Estimates, from a fitted model

For each compound: ML-estimated bandgap [eV]; ML-estimated volume per atom [Å³]; ML-estimated thermal expansion coefficient α [10⁻⁶/K]
P₄Nb₃Ag₅SO₁₉: 2.6 13.49 10
Cd₀.₇₁Zn₀.₂₉Te₀.₉₆Se₀.₀₄ (F4̄3m, no. 216): 1.7 31.5 6.4
Ba3Se3ClO8: 4.5 18.38 22
Rb₂NaCoCl₆: 2.7 25.8 31
NdCuTeS₀.₁O₀.₉: 2.2 19.84 13
SrCd₀.₉₈Mg₀.₀₂SiS₄: 3.6 23.6 12
Ga₀.₉In₀.₁As: 1.3 23.1 6.4
Na₇NbAs₄: 1.3 25.2 28